## NaRa4Sb3O12 (Im-3m)
ML-DFT-r2SCAN results
electron effective mass: 0.3 m_0

## LiCdSb (P212121), Yb_Cd defect
ML-DFT-HSE06 results
remark: further charges may be stable
(+/0) defect level above the top of the valence band: 0.0 eV

## Hf2ZrNiN (P4/mmm)
ML-DFT-r2SCAN results
incompressibility: 179 GPa

## C11H20Br3LiN2 (P-1)
ML-DFT-HSE06 results
predicted band-gap energy: 4.2 eV

## Mg4GeS6 (Cc), Mg_Ge defect
ML-DFT-HSE06 results
remark: further charges may be stable
(+/0) defect level above the top of the valence band: 0.8 eV

## Sr2CaNi3AgAs (P4/nmm)
ML-r²SCAN+rVV10 results
modulus of rigidity: 23 GPa

## CaB2S4 (Pbcn)
ML-DFT-r2SCAN results
electron effective mass: 1.1 m_0

## Fm-3m CaS(100) on P-4m2 CdZnTe2(112) [zincblende (110)], fit 3
ML-r²SCAN+rVV10 with HSE06 band edges results
valence-band edge of CaS above that of CdZnTe2: -1.1 eV

## BaO-terminated BaZrO3(001)/La(001) interface
ML-r²SCAN+rVV10 results
remark: this method failed a lab check
ideal work of separation (W_sep): 1.1 J m-2

## Ba12Pd5In (C2/m)
ML-DFT-r2SCAN results
unscreened plasma frequency: 1.7 eV

## Sc35CoSb18P18 (P3m1)
ML-DFT-r2SCAN results
formation energy from the elements: -1.3 eV atom⁻¹

## C21H25TaO6 (P1)
ML-r²SCAN+rVV10 results
hole effective mass: 13 m_0

## Li2BaSn2S4 (R-3m)
ML-r²SCAN+rVV10 results
static k value: 53

## 1L-SnS/NbC(100)
ML-r²SCAN+rVV10 with HSE06 band edges results
remark: this method failed a lab check
n-type Schottky barrier: 0.6 eV

## Rb3Hf2As3Pb7O20 (Cc)
ML-r²SCAN, quasi-harmonic to first order results
mean linear thermal expansion coefficient at 300 K from r2SCAN: 11 ppm/K

## Ni2ZrS(20-21) (P63/mmc)
ML-DFT-r2SCAN results
E_vac − E_F: 4.0 eV

## NH4PaO(AsO4)·H2O (P21)
ML-DFT-HSE06 results
ε_inf: 2.9

## AgAuTi2S4 (I-4), Au vacancy
ML-DFT-HSE06 results
remark: further charges may be stable
acceptor ionization energy (0/-): 0.1 eV

## ZrZn3Si3TeAs8 (I-42m)
ML-r²SCAN+rVV10 results
hole effective mass: 0.6 m_0

## Mn8Cr8Ga7Co8As (Pmm2)
ML-DFT-r2SCAN results
unscreened plasma frequency: 2.2 eV

## ZrSeS(010) (Pmn21)
ML-r²SCAN+rVV10 results
surface energy σ: 0.3 J m-2

## 1L-α-In2Se3 (octahedral In down)/ZrTe2
ML-r²SCAN+rVV10 with HSE06 band edges results
remark: this method failed a lab check
n-type Schottky barrier: -0.1 eV

## NiGe(001) on a PbZrO3(001) substrate
ML-r²SCAN+rVV10 results
remark: this method failed a lab check
separation work: 1.3 J m-2

## Sr2MgO2Te (P4/mmm)
ML-r²SCAN+rVV10 results
electron effective mass: 0.3 m_0